Estimates, from a fitted model

Columns: ML-estimated band gap [eV]; ML-estimated total thermal conductivity [W/(m K)]; ML-estimated highest phonon frequency ω_max [cm-1]; ML-estimated formation enthalpy [eV/atom]
Gd2TeI3Br is 2.21 0.59 190 -1.69
Y₃Sc₂Ga₃O₁₂ is 5.04 5.6 741 -3.33
Li3P0.9As0.1 is 1.95 3.96 472 -0.79
Ge0.98Sn0.02S is 1.57 1.69 323 -0.36
ZnCd3(SeCl2)2 is 2.85 0.91 293 -1.12
Ge₀.₄Te₀.₂Pb₀.₈Se₀.₆ is 0.49 0.482 203 -0.31
AgFe2Cr3O12 is 1.31 2.50 942 -1.58
P-1 CuP₁₅ is 1.31 5.6 574 -0.06
InBi2Se4Cl is 1.12 0.55 207 -0.54
K₃Bi₆ClO₁₀ is 2.86 1.03 627 -1.45
Ba₃Sn₀.₇₅Ge₀.₂₅O is 0.42 0.55 233 -1.56
In0.9Ga0.1As is 0.48 8.8 237 -0.30
Ag2Al2S3Se is 3.06 0.63 449 -0.87
LaCuSO₀.₇₅C₀.₂₅ is 2.43 1.73 716 -1.96
CaCuO₅Y₂ is 2.38 3.03 698 -3.10
Ag₂CdGeTe₄ is 0.73 0.84 222 -0.19